Rough figures, taken from calculations and perturbed at random

approximate HSE06 predicts that the Hf_Al-S_N complex in wurtzite AlN has a binding energy of the +2 complex of -0.66 eV. approximate HSE06 predicts that Ca on La's site next to a vacancy of O in rhombohedral LaAlO3 has a pair binding energy at total charge 0 of 0.09 eV. approximate HSE06 gives a vacancy of C next to a vacancy of C in β-SiC a binding energy of the complex formed via v_C(+1) + v_C(+2) → v_C–v_C(+3) of 0.28 eV. approximate HSE06 gives a La_Zr substitution paired with Y substituting for Zr in ZrSiO4 (I41/amd) a complex binding energy, La_Zr(0) + Y_Zr(0) → La_Zr–Y_Zr(0) of 0.34 eV. approximate HSE06 predicts that Bi on Si's site next to interstitial O in diamond cubic Si (Fd-3m) has a Fermi-level-dependent binding energy at mid-gap of -0.06 eV. approximate HSE06 gives substitutional Sr on the La sublattice beside a N_O substitution in hexagonal La2O3 (P-3m1) a binding energy (positive if they attract) (N_O(0) + Sr_La(-1) → N_O–Sr_La(-1)) of 0.05 eV. approximate HSE06 predicts that substitutional N on the O sublattice paired with N replacing an O atom in α-Al2O3 (R-3c) has a binding energy evaluated at mid-gap of -0.4 eV. approximate HSE06 predicts that substitutional Si on the Hf site adjacent to Mg on the Hf sublattice in polar orthorhombic HfO2 has a defect-pair binding energy for Mg_Hf(-2) + Si_Hf(0) → Mg_Hf–Si_Hf(-2) of 0.55 eV. approximate HSE06 gives a Ga_Zn substitution next to Ga replacing a Zn atom in wurtzite ZnO a pair binding energy for a Fermi level at the conduction band's bottom of -0.53 eV. approximate HSE06 predicts that Zr occupying one In site and one Hf atom in place of a host In atom on neighbouring sites in bixbyite In2O3 has a neutral binding energy of -0.63 eV. approximate HSE06 gives the first-neighbour pair formed by a vacant Si site and P occupying one Ge site in zinc-blende SiGe (an ordered alloy) a binding energy for E_F pinned at the conduction band's bottom of 1.71 eV. approximate HSE06 predicts that substitutional C on the B site with O at a site normally held by N as its nearest neighbour in cubic BN (remark: C_B–O_N(-3) has rearranged away from the named sites; some electrons of C_B–O_N(-3) may be the host's own) has a binding energy (positive if they attract) (C_B(-1) + O_N(-1) + e⁻ → C_B–O_N(-3)) of 2.02 eV. approximate HSE06 predicts that a complex of the H_i defect and one N atom in place of a host O atom at nearest-neighbour separation in β-Ga2O3 (remark: N_O–H_i(+5) may not be converged) has a binding energy of the pair in charge state +5 of -1.06 eV. approximate HSE06 predicts that a complex of substitutional Na on the Sr site and Na at a site normally held by Sr at nearest-neighbour separation in tetragonal SrTiO3 (remark: sensitive to the host's soft mode; the perfect host can distort, which the reference lacks) has a binding energy for E_F pinned at the conduction band's bottom of -0.26 eV. approximate HSE06 predicts that a complex of Zn replacing a Ga atom and a H atom at an interstitial site in CuAu-type InGaAs2 (an ordered alloy) has an equilibrium binding energy at mid-gap of 0.65 eV. approximate HSE06 predicts that Be substituting for Ga paired with a Mg atom occupying a Ga site in zinc-blende GaAs has a binding energy of the complex formed via Be_Ga(-1) + Mg_Ga(-1) → Be_Ga–Mg_Ga(-2) of -0.41 eV. approximate HSE06 predicts that Cl substituting for S next to the Nb_W substitutional defect in bulk 2H-WS2 has a binding energy in the neutral charge state of 2.19 eV. approximate HSE06 gives the La_Hf-Y_Hf complex in Hf0.5Zr0.5O2 in hafnia's polar orthorhombic form, with Hf and Zr in alternate (001) planes a binding energy of the pair in charge state 0 of 1.11 eV. approximate HSE06 gives a nearest-neighbor pair of a hydrogen interstitial and a gallium atom occupying a silicon site in α-quartz SiO2 (P3221) a binding energy with pair and constituents neutral of 5.83 eV. approximate HSE06 gives Al on Zn's site next to a vacancy of Ga in InGaZnO4 (P2/m) (an ordered alloy) (remark: Al_Zn–v_Ga can rearrange into a lower defect; the host may rearrange around v_Ga(0); v_Ga can rearrange into a lower defect) a binding energy of the neutral pair of 2.38 eV. approximate HSE06 gives a nearest-neighbor pair of an O atom at an interstitial site and a N atom occupying a Ge site in germanium a complex binding energy, N_Ge(-1) + O_i(0) → N_Ge–O_i(-1) of 1.12 eV. approximate HSE06 predicts that the first-neighbour pair formed by the Mg_In substitutional defect and one Be atom in place of a host In atom in zinc-blende InP has a binding energy of the neutral pair of -0.06 eV. approximate HSE06 gives Be on Ga's site next to interstitial F in wurtzite GaN (remark: Be_Ga–F_i can rearrange into a lower defect; F_i can rearrange into a lower defect) a defect-pair binding energy for Be_Ga(-1) + F_i(-1) → Be_Ga–F_i(-2) of -0.87 eV. approximate HSE06 gives a complex of substitutional Ge on the Y site and a vacancy left by a missing Y atom at nearest-neighbour separation in cubic Y2O3 (remark: Ge_Y–v_Y(+2) can rearrange into a lower defect; the host may rearrange around Ge_Y–v_Y(+2); a lower state of Ge_Y–v_Y(+2) may be missing; the host may rearrange around v_Y(+2); a lower state of v_Y(+2) may be missing) a binding energy (positive if they attract) (Fermi level at the host's own trapped hole's level) of 0.81 eV.